Estimated by a model fitted to DFT

Be(0001)/LiGaO2(100) (β-NaFeO2 structure); ML-predicted r2SCAN+rVV10 (remark: this method failed a lab check: a work of adhesion's change between two substrates); ideal work of separation 1.8 J/m2
Gd3GaO6(110)/TlCl(100); ML-predicted r2SCAN+rVV10; ideal work of separation 0.61 J/m2